Q: What does ML-r2SCAN with HSE06 band edges give for Ge on P's site in InSiP3 [Pnma] (remark: further charges may be stable)?
A: The transition level ε(0/-) measured from the VBM is 0.00 eV.

Task: estimate the ML-r2SCAN+rVV10 result for a-Ag3Te50Se47 (at.%) (remark: a learned potential made the glass).
Answer: formation energy per atom 0.10 eV atom⁻¹

Q: What does ML-r2SCAN with HSE06 band edges give for Nb6C5 on ZnTe(001) (remark: this method failed a lab check)?
A: The Φ_Bn is 1.18 eV.

Task: estimate the ML-HSE06 + spin-orbit coupling result for the ZnTe0.125Se0.875–zinc selenide heterointerface grown on GaAs(001) (remark: this method failed a lab check).
Answer: E_v(ZnSe0.875Te0.125) - E_v(ZnSe) 0.27 eV

Task: estimate the ML-r2SCAN+rVV10 result for C9H8FeO6 [P2_1, No. 4].
Answer: G-modulus 10.2 GPa

Task: estimate the ML-r2SCAN result for a-SiO2/a-HfO2 (oxide layer: 75% Ge + 25% Ga) (remark: a learned potential made the glass; this method failed a lab check; the HfO2 is largely crystalline).
Answer: threshold voltage shift ΔV_th -0.006 V

Q: What does ML-r2SCAN+rVV10 give for a neutral Mg-site vacancy (V_Mg) in ordered Mg0.25Hg0.75S [P-43m, No. 215] (Mg-rich conditions)?
A: The formation energy E_f is 5.13 eV.

Q: What does ML-r2SCAN+rVV10 with HSE06 band edges give for the niobium disulfide/ML tungsten diselenide junction (remark: this method failed a lab check)?
A: The Φ_Bn is 1.92 eV.

Task: estimate the ML-r2SCAN+rVV10 result for Bi2O6Te(100) surface [C2/c, No. 15].
Answer: E_vac − E_VBM 5.92 eV

Task: estimate the ML-HSE06 result for YBF6 [Fm-3m, No. 225].
Answer: high-frequency relative permittivity 1.86

Task: estimate the ML-r2SCAN result for InAl2Sc10N7 [Imma, No. 74].
Answer: resistivity ρ at 300 K 28.0 μΩ-cm

Task: estimate the ML-r2SCAN result for a neutral O-site vacancy (V_O) in AlInZn4O7 [P6_3/mmc, No. 194] (O-rich conditions).
Answer: formation energy E_f 4.34 eV

Q: What does ML-r2SCAN+U give for Bi3SnFe4MnO15 [P-31c, No. 163] (temperature: 300 K)?
A: The lattice contribution to thermal conductivity in the isotopically pure limit is 2.25 W/(m·K).

Task: estimate the ML-r2SCAN result for the (111) surface of NaPd3Si [Pm-3m].
Answer: E_surf 1.03 J/m^2

Task: estimate the ML-r2SCAN+rVV10 result for a-HfO2–P2O5 (75 mol% HfO2, 25 mol% P2O5) (remark: a learned potential made the glass).
Answer: mass per unit volume 6.09 g cm⁻³

Task: estimate the ML-r2SCAN+rVV10 result for a film of Zr2InN(0001) (P6_3/mmc) on Zr3GeO8(001) (I-42m) (remark: this method failed a lab check).
Answer: work of separation (WoS) 3.42 J/m^2